It is known that CuCN5H has an ML-estimated polycrystalline Young's modulus of 25 GPa.